Estimates, from a fitted model

For each compound: ML-estimated thermal conductivity [W/(m K)]; ML-estimated heat of formation [eV/atom]
BiC$_2$KO$_5$Se = 1.16 -1.38
Pb0.87Sn0.13S = 0.89 -0.50
Br$_6$K$_2$Pd = 0.78 -1.12
P42/mnm Ba3S7Ti2 = 0.51 -1.99
ordered CdGe$_{0.5}$Sn$_{0.5}$P$_2$ = 6.2 -0.18
Lu1.97Ba0.03O3 = 8.5 -3.90
GeS$_3$Sr = 1.20 -1.31
Pd$_7$Te$_2$ = 11.7 -0.27
Mg$_{0.9}$Ca$_{0.1}$SiN$_2$ = 11.0 -1.40
tetragonal O$_2$S$_2$Sr$_2$Zr (I4/mmm, no. 139) = 2.10 -2.93
tetragonal Nd$_{10}$S$_{19}$ (P4$_2$/n, no. 86) = 1.86 -2.06
Ca1.004Mg0.982Fe0.0108In0.0002Ni0.003C2O6 = 5.6 -2.38
TlAg5Te3 = 0.204 -0.17
Rb3Bi2I6Cl3 = 0.236 -1.15
ordered TbS$_{2.5}$Se$_{0.5}$ = 2.57 -1.57
InSnTe$_3$ = 0.56 -0.28